Approximate values from a learned model for real and hypothetical materials (not first-principles results):

We ran ML-r2SCAN+rVV10 on 1L-MoS₂ on a W(111) electrode and found that its unrelaxed work of separation W_sep is 2.2 J m⁻².
We ran ML-r2SCAN+rVV10 on 1L-h-BN on a Ti(112̄0) electrode and found that its unrelaxed work of separation W_sep is 1.4 J m⁻².